Approximate values: calculated results with some random noise added.

For the vacancy–F complex (Va(Ga)–Fᵢ) in wurtzite GaN (remark: v_Ga–F_i can rearrange into a lower defect; F_i can rearrange into a lower defect), we find the approximate HSE06 binding energy of the complex (> 0 is attractive) for Va(Ga)′ + Fᵢ′ → (Va(Ga)–Fᵢ)′′ to be 2.22 eV.
For the Al–Al complex (Al(Mg)–Al(Mg)) in rock-salt MgO, we find the approximate PBE0 binding energy of the complex (> 0 is attractive) for Al(Mg)• + Al(Mg)• → (Al(Mg)–Al(Mg))•• to be about -0.48 eV.
System: N on O's site next to a vacancy of In in InGaZnO4 (P2/m, an ordered alloy); functional: approximate PBE0; binding energy of the complex (> 0 is attractive) for N(O)× + Va(In)′′′ → (N(O)–Va(In))′′′: about -0.15 eV.
What does approximate HSE06 give for the binding energy of the complex (> 0 is attractive) for Fermi energy at the conduction band edge of the B–P complex (B(Si)–P(Si)) in zinc-blende Si₀.₅Ge₀.₅ (F4̄3m, alloy in an ordered configuration) (remark: B_Si–P_Si(0) can rearrange into a lower defect; B_Si(-1) can rearrange into a lower defect; P_Si(+1) can rearrange into a lower defect)? about 0.29 eV.
In the case of the O–S complex (O(P)–S(P)) in zinc-blende GaP (F4̄3m) (remark: the host may rearrange around O_P–S_P(0)), the binding energy of the complex (> 0 is attractive) for O(P)′ + S(P)• → (O(P)–S(P))× from approximate r²SCAN is about 1.32 eV.
In the approximate r²SCAN description of C on O's site next to Ga on Zr's site in monoclinic ZrO2 (P21/c), the binding energy of the complex (> 0 is attractive) for C(O)•• + Ga(Zr)′ → (C(O)–Ga(Zr))• is 2.29 eV.
With the approximate r²SCAN functional, the binding energy of the complex (> 0 is attractive) for As(Si)• + N(O)× → (As(Si)–N(O))• for the As–N complex (As(Si)–N(O)) in quartz (SiO₂) (P3₂21) works out to about 1.05 eV.
[approximate HSE06] The binding energy of the complex (> 0 is attractive) for Ca(Zr)× + Mg(Zr)× → (Ca(Zr)–Mg(Zr))× for the Ca–Mg complex (Ca(Zr)–Mg(Zr)) in monoclinic ZrO₂ (P2₁/c) (remark: the host may rearrange around Ca_Zr–Mg_Zr(0); the host may rearrange around Ca_Zr(0)) is about 0.63 eV.
The binding energy of the complex (> 0 is attractive) for C(O)•• + Hᵢ• → (C(O)–Hᵢ)••• for the C–H complex (C(O)–Hᵢ) in monoclinic ZrO₂ (P2₁/c), according to approximate HSE06, is about 0.90 eV.
